| Formula | Method | Remark | Electron barrier height [eV] |
|---|---|---|---|
| Im-3m Nb(110) on Ima2 Ba2In2O5(100) | ML-r2SCAN+rVV10 with HSE06 band edges | this method failed a lab check | 0.01 |
| tetragonal Nb$_{4}$N$_{5}$(001)/InSe(0001) [P6$_{3}$/mmc] interface | ML-r2SCAN+rVV10 with HSE06 band edges | this method failed a lab check | -0.34 |
| Im-3m W(110) on P4/nmm PrSF(001) | ML-r2SCAN+rVV10 with HSE06 band edges | this method failed a lab check; 4f levels left out | -0.20 |
| cubic NiMnSb(111)/orthorhombic ScAlN$_{2}$(110) [wurtzite (10-10)] interface | ML-r2SCAN+rVV10 with HSE06 band edges | this method failed a lab check | 1.88 |
| cubic ZrMo$_{2}$(110)/cubic GaSb(110) interface | ML-r2SCAN+rVV10 with HSE06 band edges | this method failed a lab check | 0.45 |
| Pm-3m Ti3AlC(100) on Fm-3m CaF2(111) | ML-r2SCAN+rVV10 with HSE06 band edges | this method failed a lab check | 2.37 |
| fcc Cu(111)/scheelite-type SrZnF$_{4}$(001) interface | ML-r2SCAN+rVV10 with HSE06 band edges | this method failed a lab check | 2.06 |
| bcc Nb(100)/orthorhombic CaSc$_{2}$O$_{4}$(001) interface | ML-r2SCAN+rVV10 with HSE06 band edges | this method failed a lab check | 0.95 |
| Fm-3m TaN(100) on I-42d CdSiAs2(101) | ML-r2SCAN+rVV10 with HSE06 band edges | this method failed a lab check | 0.79 |
| hexagonal PdTe(10$\bar{1}$0)/cubic InP(100) interface | ML-r2SCAN+rVV10 with HSE06 band edges | this method failed a lab check | 0.54 |
| fcc Pd(110)/orthorhombic SrN$_{6}$(011) interface | ML-r2SCAN+rVV10 with HSE06 band edges | this method failed a lab check | 2.53 |
| P63/mmc Er(0001) on P63/mmc Li3As(10-10) | ML-r2SCAN+rVV10 with HSE06 band edges | this method failed a lab check; 4f levels left out | -0.34 |
| α-Pt$_{2}$Si(112)/orthorhombic RuSb$_{2}$(101) interface | ML-r2SCAN+rVV10 with HSE06 band edges | this method failed a lab check | 0.24 |
| monoclinic TaAs$_{2}$(100)/orthorhombic RbO(011) interface | ML-r2SCAN+rVV10 with HSE06 band edges | this method failed a lab check | 2.57 |
| cubic Mo$_{3}$Ga(110)/orthorhombic PdP$_{2}$O$_{6}$(210) interface | ML-r2SCAN+rVV10 with HSE06 band edges | this method failed a lab check | 2.39 |
| cubic ScSb(100)/cubic CdTe(100) interface | ML-r2SCAN+rVV10 with HSE06 band edges | this method failed a lab check | 0.66 |